Estimated by a model fitted to DFT

orthorhombic CaSnO3(010) grown on AgGaSe2(101) by estimated r2SCAN+rVV10 => ideal work of separation 0.6 J m-2
Hf3AlN(010) grown on BAsO4(100) by estimated r2SCAN+rVV10 (remark: this method failed a lab check: work of separation) => ideal work of separation 4 J m-2
ZnSnAs2(100) grown on PdSe2(001) by estimated r2SCAN+rVV10 => ideal work of separation 0.6 J m-2
LuRh2(100) grown on GaP(110) by estimated r2SCAN+rVV10 (remark: this method failed a lab check: work of separation) => ideal work of separation 2.6 J m-2
LaPb3(100) grown on Si(100) by estimated r2SCAN+rVV10 (remark: this method failed a lab check: work of separation) => ideal work of separation 1.7 J m-2
Nb3Al2C(100) grown on LiGa(100) by estimated r2SCAN+rVV10 => ideal work of separation 2.9 J m-2
V3B4(001) grown on Rh(111) by estimated r2SCAN+rVV10 => ideal work of separation 5.5 J m-2
K3OI(110) grown on YNiBi(110) by estimated r2SCAN+rVV10 => ideal work of separation 0.3 J m-2
Nb3Pt(111) grown on Zr2Se(010) by estimated r2SCAN+rVV10 => ideal work of separation 3.3 J m-2
Na(100) grown on RbSmO2(0001) by estimated r2SCAN+rVV10 (remark: this method failed a lab check: work of separation) => ideal work of separation 0.2 J m-2
ScGe(001) grown on FeP2(010) by estimated r2SCAN+rVV10 (remark: this method failed a lab check: work of separation) => ideal work of separation 2.1 J m-2
P4/mmm MnPd(001) on Pnma PtSi(011) by estimated r2SCAN+rVV10 => ideal work of separation 3.2 J m-2